Learned estimates of DFT results for real and hypothetical materials (not first-principles results)

Task: estimate the ML-r²SCAN+rVV10 result for amorphous Sb32In15S53 (remark: a learned potential made the glass).
Answer: density 4.6 g/cm3

Q: What does ML-r²SCAN+rVV10 with HSE06 band edges give for the Ta(100)–BiOI monolayer interface (remark: this method failed a lab check)?
A: The n-type Schottky barrier is -0.7 eV.

Q: What does ML-HSE06 hybrid DFT give for triclinic Sr₅GdMg₆O₁₁N (P1̄)?
A: The predicted band-gap energy is 2.9 eV.

Task: estimate the ML-r²SCAN+rVV10 result for Sn₂₆.₆Zn₄.₃Ba₃.₆Hf₁.₄O₆₄ glass (remark: a learned potential made the glass).
Answer: density 6.4 g/cm3

Task: estimate the ML-r²SCAN+rVV10 result for monoclinic Ba₃CaP₂Cl₂ (Cm).
Answer: m_h* 6 m0

Q: What does ML-r²SCAN+rVV10 give for the V(110)–Sc₂Si₂O₇(110) (thortveitite type) interface (remark: this method failed a lab check)?
A: The interfacial work of separation is 1.9 J m-2.

Q: What does ML-r2SCAN meta-GGA give for Mg6VCu2 (I41/a)?
A: The plasma frequency is 3.3 eV.

Q: What does ML-HSE06+SOC give for the interface of AlSb with InₓAl₁₋ₓAs (x = 0.6875), (001) orientation, at the in-plane lattice constant of InP (remark: this method failed a lab check)?
A: The valence band discontinuity ΔE_v (positive if higher in the first layer) is 0.6 eV.

Q: What does ML-r2SCAN meta-GGA give for NdOF (P4/nmm) (remark: without LO-TO splitting)?
A: The top zone-centre optical mode is 498 cm⁻¹.

Task: estimate the ML model of a learned potential result for Ti–Si–Nb–Sr–O–N glass (16.3 at.% Ti, 15.6 at.% Si, 2.5 at.% Nb, 1.1 at.% Sr, 51.7 at.% O and 12.9 at.% N).
Answer: density 3.5 g/cm3

Task: estimate the ML-r2SCAN meta-GGA result for tetragonal Lu₈Ge₁₆Ir₄Pt₉O₃ (I4̄2m).
Answer: ΔE_f -1.1 eV atom⁻¹

Q: What does ML-r2SCAN meta-GGA give for La2TiO4 (I4/mmm)?
A: The ΔE_f is -3.4 eV atom⁻¹.

Task: estimate the ML-RPBE result for the (110) surface of NbFeRu2 (Fm-3m).
Answer: DFT-RPBE adsorption energy E_ads of O -1.1 eV

Task: estimate the ML-r2SCAN meta-GGA result for tetragonal Cu₁₂GaGe₃ (P4/mmm).
Answer: incompressibility 147 GPa

Q: What does ML-r2SCAN meta-GGA give for amorphous Hf58Nb22Ca20 oxide (remark: a learned potential made the glass)?
A: The static relative permittivity is 19.

Q: What does ML-HSE06 hybrid DFT give for AuSb(TiO4)2 (C2/m)?
A: The ε_∞ is 5.0.